These calculated values have been blurred a little, so none is exact

We ran approximate HSE06 on Ti on Hf's site next to interstitial O in HfO2 in Pca21 (remark: Ti_Hf–O_i(-6) may not be converged) and found that its transition level for -4/-6 relative to the VBM is 6.39 eV.

When carbon in place of one oxygen atom paired with silicon replacing a zirconium atom in baddeleyite (ZrO2) is calculated with approximate HSE06, the reaction energy gain for C_O(+3) + Si_Zr(0) → C_O–Si_Zr(+3) is 2.65 eV.

When the N-on-As substitution in the first coordination shell of Sn substituting for Ga in zinc-blende GaAs is calculated with approximate HSE06, the binding energy of the +1 complex is -0.26 eV.

We ran approximate HSE06 on substitutional indium on the silicon sublattice next to an extra, interstitial lithium atom in diamond cubic Si in Fd-3m and found that its binding energy (positive if they attract) (In_Si(-1) + Li_i(+1) → In_Si–Li_i(0)) is 0.84 eV.

When the Mg_Al-Sr_La complex in rhombohedral LaAlO3 in R-3c is calculated with approximate HSE06, the thermodynamic charge transition level (0/-2) from the valence band is 0.86 eV.

When Li substituting for Ga next to Be occupying one Ga site in wurtzite GaN in P63mc is calculated with approximate HSE06, the ε(-2/-3) − E_V is 2.15 eV.

When a vacant La site directly beside the N-on-O substitution in hexagonal La2O3 in P-3m1 is calculated with approximate HSE06 (remark: N_O–v_La(+4) may not be converged; N_O(+4) may not be converged; the host may rearrange around v_La(0)), the fixed-charge binding energy (q = +4) is 5.64 eV.

When Ti replacing a Hf atom paired with substitutional Y on the Zr sublattice in HfZrO4 in Pc (an ordered alloy) is calculated with approximate HSE06, the binding energy of the complex formed via Ti_Hf(0) + Y_Zr(-1) → Ti_Hf–Y_Zr(-1) is 0.07 eV.

When Cl migration by the interstitial mechanism in GeO2 in P3121 (α-quartz, charge -1) is calculated with approximate r2SCAN, the hopping barrier for long-range diffusion (along [0 0 1]) is 0.03 eV.

When an empty Ge lattice site directly beside the Sn-on-Ge substitution in zinc-blende SiGe in F-43m (an ordered alloy) is calculated with approximate HSE06 (remark: Sn_Ge–v_Ge(0) can rearrange into a lower defect; Sn_Ge(0) can rearrange into a lower defect; v_Ge(0) can rearrange into a lower defect), the binding energy in the neutral charge state is 0.83 eV.

When Ca occupying one Al site in the first coordination shell of one Ca atom in place of a host Al atom in wurtzite AlN in P63mc is calculated with approximate HSE06, the binding energy associated with Ca_Al(0) + Ca_Al(0) → Ca_Al–Ca_Al(0) is -0.07 eV.

When the nearest-neighbour pair of Cl substituting for O and Cl substituting for O in β-Ga2O3 in C2/m is calculated with approximate HSE06, the binding energy evaluated at the conduction band's bottom is -0.3 eV.